Cs7Fe7CoBr23 [#6] | ML-r²SCAN+rVV10 | estimated energy band gap: 0.44 eV
amorphous Nb0.6Hf0.4O1.4N0.6 on SiGe3 | ML-r²SCAN with hybrid band edges (remark: a learned potential made the glass; this method failed a lab check) | CBO (Nb0.6Hf0.4O1.4N0.6 relative to SiGe3): 0.51 eV
Ca2ZnSb2 [P21/c], (11-2) surface, from the bulk band edges | ML-HSE | IP: 3.86 eV
germanium(100)–hafnium carbide interface | ML-r²SCAN with HSE06 band edges (remark: this method failed a lab check) | Schottky barrier height for electrons: 0.46 eV